Formula, Space group, Case, Theory, Remark, Result
tetragonal germanium dioxide (110) on top of lanthanum yttrium oxide (001), -, -, ML-r2SCAN+rVV10, this method failed a lab check, work of separation 2.35 J/m²
MgGaAlGeN4, #82, -, ML-r2SCAN meta-GGA, -, shear modulus 105 GPa
"a-HfO2 with a CuV overlayer, interfacial oxygen 4.5 nm⁻²", -, -, ML-r2SCAN meta-GGA, a learned potential made the glass, unrelaxed work of separation 2.98 J/m²
P4/mbm YB4(100) on F-43m BN(100), -, -, ML-r2SCAN+rVV10 with HSE06 band edges, this method failed a lab check, electron barrier 3.13 eV
PdRh2Se4, #227, "paired Pd-on-Se and Se-on-Pd antisites, charge: 0", ML-r2SCAN+rVV10, -, energy to exchange two nearby atoms 2.20 eV
LiBeGaAs2, P-4m2, -, ML-r2SCAN+rVV10, -, energy of formation -0.47 eV/atom
KAu3GeS4, P212121, "Au migration by the vacancy mechanism, charge: 2, path: the easiest", ML-r2SCAN on a learned potential's paths, -, migration barrier 0.77 eV
GdAl23TiSi5O48, #6, Pd(Gd), ML-r2SCAN with HSE06 band edges, further charges may be stable, transition level above valence band (0/-1) 2.67 eV
Zr2TiN4, #12, -, "ML-r2SCAN, quasi-harmonic to first order", -, mean linear thermal expansion at 300 K by r2SCAN 9.5 10⁻⁶/K
tantalum digermanide (10-10)/tetragonal neodymium vanadate (100) Schottky contact, -, -, ML-r2SCAN+rVV10 with HSE06 band edges, this method failed a lab check; 4f levels left out, electron barrier 0.37 eV
Hf6Re7, #166, -, ML-r2SCAN meta-GGA, -, estimated band gap 0.00 eV
CoLu on amorphous HfO2, -, -, ML-r2SCAN meta-GGA, a learned potential made the glass, unrelaxed work of separation 3.38 J/m²
Pd2Si on c-BN(110), -, -, ML-r2SCAN meta-GGA, -, interface energy 4.04 J/m²
(In2O3)0.722(Al2O3)0.13(SiO2)0.148 glass, -, -, ML-r2SCAN+rVV10, a learned potential made the glass, density 6.10 g/cm³
V2P5S16, #13, -, ML-HSE06 hybrid DFT, -, estimated band gap 0.84 eV
scheelite CaWO4, -, -, ML-G0W0 with spin-orbit coupling, -, estimated band gap 6.57 eV